Estimates for ideal, clean interfaces

With ML-r2SCAN+rVV10, we obtain for rhombohedral TlSbTe2(01-12) with a rock-salt LiI(110) overlayer a work of separation W_sep of 0.26 J/m^2.
Calculations on P6/mmm NbB2(10-11) on Pm-3n Cr3Si(110) with ML-r2SCAN+rVV10 yield a work of separation W_sep of 4.86 J/m^2.
With ML-r2SCAN+rVV10, we obtain for cubic SrTiO3(100) with an orthorhombic Sb2Se3(100) overlayer a work of separation W_sep of 0.4 J/m^2.
Calculations on C15 NdMg2(111) with a cubic LaZn(111) overlayer with ML-r2SCAN+rVV10 yield a work of separation W_sep of 1.86 J/m^2.
With ML-r2SCAN+rVV10, we obtain for triclinic Nb2Se9(001) with a cubic ScSb(100) overlayer (remark: this method failed a lab check: work of separation) a work of separation W_sep of 0.59 J/m^2.
With ML-r2SCAN+rVV10, we obtain for monoclinic ZrO2(11-1) with a monoclinic Ta2Te3(20-1) overlayer (remark: this method failed a lab check: work of separation) a work of separation W_sep of 0.37 J/m^2.
Calculations on B27-TiB(101) with a B2 YAg(111) overlayer with ML-r2SCAN+rVV10 yield a work of separation W_sep of 2.81 J/m^2.
Calculations on C15 NdPt2(111) with a cubic SrHg(100) overlayer with ML-r2SCAN+rVV10 yield a work of separation W_sep of 2.25 J/m^2.
Calculations on rutile IrO2(101) with a cubic LaRu2(111) overlayer with ML-r2SCAN+rVV10 yield a work of separation W_sep of 3.59 J/m^2.
Calculations on tetragonal CdZnTe2(100) [zincblende (110)] with an orthorhombic TiSi(110) overlayer with ML-r2SCAN+rVV10 (remark: this method failed a lab check: work of separation) yield a work of separation W_sep of 0.91 J/m^2.
Calculations on Pnnm PtGe2(110) on Fm-3m Pb(111) with ML-r2SCAN+rVV10 yield a work of separation W_sep of 1.13 J/m^2.
Calculations on tetragonal Ba2CaWO6(001) with a B2 TiRe(100) overlayer with ML-r2SCAN+rVV10 (remark: this method failed a lab check: work of separation) yield a work of separation W_sep of 3 J/m^2.
Calculations on Co(0001) bonded to In2O3(0001) (corundum type) with ML-r2SCAN+rVV10 (remark: this method failed a lab check: a work of adhesion's change between two substrates) yield a work of separation W_sep of 1.34 J/m^2.
Calculations on hexagonal Ti5Si3(0001) with an orthorhombic ScSi(010) overlayer with ML-r2SCAN+rVV10 yield a work of separation W_sep of 2.54 J/m^2.
With ML-r2SCAN+rVV10, we obtain for orthorhombic SiSe2(010) with a hexagonal WN(10-10) overlayer (remark: this method failed a lab check: work of separation) a work of separation W_sep of 0.39 J/m^2.
Calculations on P63/mmc MnTe(0001) on Fm-3m PbS(100) with ML-r2SCAN+rVV10 yield a work of separation W_sep of 0.34 J/m^2.
Calculations on AlB2-type ThNi2(10-10) with a hexagonal NdGa2(10-11) overlayer with ML-r2SCAN+rVV10 yield a work of separation W_sep of 3.39 J/m^2.
With ML-r2SCAN+rVV10, we obtain for cubic Tl2PtCl6(100) with a cubic TaC(100) overlayer (remark: this method failed a lab check: work of separation) a work of separation W_sep of 0.58 J/m^2.
Calculations on MAX-phase Ti2AlN(0001) with a bcc Nb(100) overlayer with ML-r2SCAN+rVV10 yield a work of separation W_sep of 3.98 J/m^2.
Calculations on rhombohedral LaCuO2(11-20) with an orthorhombic Cr3C2(001) overlayer with ML-r2SCAN+rVV10 (remark: this method failed a lab check: work of separation) yield a work of separation W_sep of 1.33 J/m^2.
Calculations on rhombohedral LaAlO3(10-11) with a hexagonal Ta5N6(0001) overlayer with ML-r2SCAN+rVV10 (remark: this method failed a lab check: work of separation) yield a work of separation W_sep of 2.79 J/m^2.
Calculations on P42/nmc HfO2(001) on C2/c BiVO4(010) with ML-r2SCAN+rVV10 yield a work of separation W_sep of 2.16 J/m^2.
With ML-r2SCAN+rVV10, we obtain for orthorhombic Cr3C2(001) with a hexagonal PtSn(10-10) overlayer a work of separation W_sep of 2.65 J/m^2.
Calculations on La(111) bonded to wurtzite-type BeO(11−20) with ML-r2SCAN+rVV10 (remark: this method failed a lab check: a work of adhesion's change between two substrates) yield a work of separation W_sep of 1.02 J/m^2.
With ML-r2SCAN+rVV10, we obtain for hexagonal Cd(10-11) with a NiAs-type RhTe(10-10) overlayer a work of separation W_sep of 1.16 J/m^2.
Calculations on tetragonal CdSnP2(100) with a tetragonal NbP(001) overlayer with ML-r2SCAN+rVV10 (remark: this method failed a lab check: work of separation) yield a work of separation W_sep of 2.62 J/m^2.
Calculations on tetragonal SrS2(001) with a zinc-blende AlSb(100) overlayer with ML-r2SCAN+rVV10 yield a work of separation W_sep of 1.99 J/m^2.
Calculations on I4/mmm Bi2O2Se(101) on C2/c ZrMo2O8(20-1) with ML-r2SCAN+rVV10 yield a work of separation W_sep of 0.63 J/m^2.
With ML-r2SCAN+rVV10, we obtain for P21/m TiS3(10-1) on Pnma LaYO3(100) a work of separation W_sep of 0.79 J/m^2.
Calculations on Cmcm VB(111) on Cmcm ScGe(010) with ML-r2SCAN+rVV10 yield a work of separation W_sep of 2.85 J/m^2.
With ML-r2SCAN+rVV10, we obtain for La(001) on HfO2(210) (polar orthorhombic hafnia structure) (remark: this method failed a lab check: a work of adhesion's change between two substrates) a work of separation W_sep of 1.74 J/m^2.
Calculations on F-43m CdTe(100) on Pm-3m SrZrO3(100) with ML-r2SCAN+rVV10 yield a work of separation W_sep of 0.69 J/m^2.